Crystal & Symmetry & System & Method & Remark & Result \\
\hline
AsMnO$_{6}$Pt & P$\bar{3}$1c, No. 163 & - & ML-r2SCAN+rVV10 & - & predicted band gap 0.00 eV \\
Ta$_{2}$Si/InAlP$_{2}$(001) metal-semiconductor junction & - & - & ML-r2SCAN with HSE06 band edges & this method failed a lab check & electron barrier 1.02 eV \\
K2MgS2 & Ibam & S on K's site & ML-hybrid DFT (HSE06) & further charges may be stable & transition level above valence band (+1/0) 0.99 eV \\
maricite-type AgMgO$_{4}$V & - & point defect Ru$_{O}$ & ML-hybrid DFT (HSE06) & further charges may be stable & transition level above valence band (0/-1) 2.40 eV \\
Fe$_{2}$LaNP & Cmcm, No. 63 & - & ML-DFT (r2SCAN) & - & mean linear thermal expansion at 300 K 9.7 ppm/K \\
Ca3Cd5Hg2GeS12 & Cm & interstitial Al, in the growth that favours it most & ML-r2SCAN+rVV10 with HSE06 band edges & further charges may be stable & formation energy with Fermi level in mid gap 1.43 eV \\
CrIrSi$_{2}$ (110) surface & Pna2$_{1}$, No. 33 & - & ML-DFT (r2SCAN) & - & work function 4.80 eV \\
TaY (110) surface & Fd$\bar{3}$m, No. 227 & - & ML-DFT (r2SCAN) & - & work function 3.44 eV \\
junction between ZnCdSe (18.75% Zn) and In$_{0.5}$Al$_{0.5}$As$_{0.75}$P$_{0.25}$, pseudomorphic on InP(001) & - & - & ML-HSE06 + spin-orbit coupling & this method failed a lab check & electron barrier from the first layer into the second 0.63 eV \\
single-layer GeS supported on TaN(100) & - & - & ML-r2SCAN+rVV10 with HSE06 band edges & this method failed a lab check & electron barrier 0.79 eV \\
ZrSi3O8 & C222 & (111) surface & ML-DFT (r2SCAN) & - & surface energy 1.32 J/m2 \\
melt-quenched amorphous Fe$_{54}$Co$_{27}$Zr$_{19}$ & - & - & ML-DFT (r2SCAN) & a learned potential made the glass & formation energy 0.01 eV/atom \\
Ga$_{4}$N$_{3}$Sb & P$\bar{4}$3m, No. 215 & diffusion of interstitial nitrogen, path: the easiest & ML-r2SCAN+rVV10 on a learned potential's paths & - & migration barrier 1.42 eV \\
single-layer MoSi$_{2}$N$_{4}$ supported on AuIn$_{2}$(111) & - & - & ML-r2SCAN+rVV10 with HSE06 band edges & this method failed a lab check & electron barrier 0.26 eV \\
Au & P63/mmc & (0001) surface & ML-DFT (r2SCAN) & - & surface energy 0.88 J/m2 \\
NiSi/InAlP$_{2}$(001) metal-semiconductor junction & - & - & ML-DFT (r2SCAN) & - & interface energy 1.23 J/m² \\
TaNi2 on InGaP2(110) & - & - & ML-DFT (r2SCAN) & - & interface energy 0.67 J/m² \\
BiCa$_{3}$P$_{5}$Si$_{3}$ & Cmmm, No. 65 & point defect Ca$_{P}$, growth conditions giving the lowest defect formation energy & ML-r2SCAN with HSE06 band edges & further charges may be stable & formation energy with Fermi level in mid gap 2.68 eV \\
MnNb$_{2}$Ta & I4/mmm, No. 139 & - & ML-DFT (r2SCAN) & - & mean linear thermal expansion at 300 K 7.0 ppm/K \\
bilayer ThTe2Br2 & - & - & ML-r2SCAN+rVV10 & this method failed a lab check & work of separation 0.229 J/m² \\
orthorhombic V$_{3}$B$_{4}$(001)/orthorhombic BeSiN$_{2}$(010) contact & - & - & ML-r2SCAN+rVV10 with HSE06 band edges & this method failed a lab check & electron barrier 3.31 eV \\
F$_{7}$GaMgNa$_{2}$ weberite & - & - & ML-hybrid DFT (HSE06) & - & electronic permittivity 1.91 \\
Ca$_{8}$Rh (411) surface & I4/mmm, No. 139 & - & ML-DFT (r2SCAN) & - & surface energy 0.49 J/m2 \\
Zr$_{3}$Au/BP(001) metal-semiconductor junction & - & - & ML-DFT (r2SCAN) & - & interface energy 0.34 J/m² \\